| Compound | Method | Remark | Modulus of elasticity [GPa] |
|---|---|---|---|
| B-Fe-Si-Co glass (38 at.% Fe, 11 at.% Si and 11 at.% Co, balance B) | ML-DFT (r2SCAN) | a learned potential made the glass; the modulus is about 15% above a fully relaxed glass's | 219 |
| amorphous Co59Si30Sr11 oxynitride with 12% N | ML-r2SCAN+rVV10 | a learned potential made the glass | 83 |
| silicon aluminum magnesium boron oxide glass (Si0.32Al0.29Mg0.21B0.18O1.555) | ML-r2SCAN+rVV10 | a learned potential made the glass | 85 |
| GeSiLuON glass (20 at.% Ge, 14.9 at.% Si, 4.3 at.% Lu, 30.4 at.% O and 30.4 at.% N) | ML-r2SCAN+rVV10 | a learned potential made the glass | 121 |
| aluminum boron zinc oxide glass (Al0.36B0.32Zn0.32O1.34) | ML-r2SCAN+rVV10 | a learned potential made the glass | 90 |
| silicon phosphorus sodium barium oxide glass (Si0.58P0.21Na0.15Ba0.06O1.82) | ML-r2SCAN+rVV10 | a learned potential made the glass | 48.9 |
| B0.937N0.063:H glass (5 at.% H, ρ = 2.501 g/cm³) | ML-r2SCAN+rVV10 | a learned potential made the glass | 387 |
| amorphous Sr68Ta14Ti10Nb8 oxide | ML-r2SCAN+rVV10 | a learned potential made the glass | 62 |
| amorphous Si61Hf39 oxynitride with 49% N | ML-r2SCAN+rVV10 | a learned potential made the glass | 149 |
| amorphous Zr46Sn30Ga24 oxide | ML-r2SCAN+rVV10 | a learned potential made the glass | 130 |
| amorphous Al49Lu26Hf20Si5 oxide | ML-r2SCAN+rVV10 | a learned potential made the glass | 133 |
| B-Mg glass (45 at.% Mg, balance B, ρ = 1.760 g/cm³) | ML-r2SCAN+rVV10 | a learned potential made the glass | 79 |
| amorphous Sb10Ge11Te79 | ML-r2SCAN+rVV10 | a learned potential made the glass | 20.2 |
| tantalum lanthanum zirconium oxide glass (Ta0.53La0.37Zr0.1O2.08) | ML-r2SCAN+rVV10 | a learned potential made the glass | 90 |
| tantalum titanium oxide glass (Ta0.74Ti0.26O2.37) | ML-r2SCAN+rVV10 | a learned potential made the glass | 96 |
| amorphous Ta61Ti27Si12 oxide | ML-r2SCAN+rVV10 | a learned potential made the glass | 92 |